Surrogate-model predictions for materials that may not exist (not simulated directly).

crystal; space group; theory; unscreened plasma frequency [eV]
Y2Ga4Ge2Pd3Pt2; P-62m; ML-r2SCAN; 4.32
DyLa4Pd4; I4/m; ML-r2SCAN; 3.08
trigonal Y4Ag8SbSe7; P3; ML-r2SCAN; 1.97
monoclinic Al2Ta2Ir; P2/m; ML-r2SCAN; 3.74